At the ML-DFT (r2SCAN) level, La$_{2}$In$_{3}$Al [Fmmm] (remark: without LO-TO splitting) shows a highest-frequency Γ mode without LO–TO splitting of 280 1/cm.
According to ML-DFT (r2SCAN), scheelite-type SrZnF$_{4}$ (remark: without LO-TO splitting) has a highest-frequency Γ mode without LO–TO splitting of 466 1/cm.
At the ML-hybrid DFT (HSE06) level, ZnZr$_{4}$N$_{6}$ [C2/m] (remark: without LO-TO splitting) shows a highest-frequency Γ mode without LO–TO splitting of 743 1/cm.
According to ML-DFT (r2SCAN), BaSr$_{2}$O$_{3}$ [Immm] (remark: without LO-TO splitting) has a highest-frequency Γ mode without LO–TO splitting of 358 1/cm.
At the ML-DFT (r2SCAN) level, Ce$_{4}$PN$_{7}$ [Fd$\bar{3}$m] (remark: without LO-TO splitting) shows a highest-frequency Γ mode without LO–TO splitting of 783 1/cm.
According to ML-r2SCAN+rVV10, GaAgH$_{2}$S$_{3}$ [P$\bar{4}$m2] (remark: without LO-TO splitting) has a highest-frequency Γ mode without LO–TO splitting of 2454 1/cm.
According to ML-r2SCAN+rVV10, AuSbF$_{6}$ [P$\bar{1}$] (remark: without LO-TO splitting) has a highest-frequency Γ mode without LO–TO splitting of 660 1/cm.
According to ML-r2SCANh, Mg$_{2}$Al$_{3}$AsN$_{2}$O$_{14}$ [P2$_{1}$/m] (remark: without LO-TO splitting) has a highest-frequency Γ mode without LO–TO splitting of 1420 1/cm.
At the ML-r2SCAN+rVV10 level, BiGaB$_{2}$S$_{6}$ [C2/c] (remark: without LO-TO splitting) shows a highest-frequency Γ mode without LO–TO splitting of 800 1/cm.
At the ML-DFT (r2SCAN) level, CaNb$_{3}$(BO$_{3}$)$_{4}$ [R32] (remark: without LO-TO splitting) shows a highest-frequency Γ mode without LO–TO splitting of 1305 1/cm.
According to ML-r2SCAN+rVV10, BaBi2SnS6 [R3] (remark: without LO-TO splitting) has a highest-frequency Γ mode without LO–TO splitting of 311 1/cm.
At the ML-DFT (r2SCAN) level, CdY2O4 [Fd-3m] (remark: without LO-TO splitting) shows a highest-frequency Γ mode without LO–TO splitting of 572 1/cm.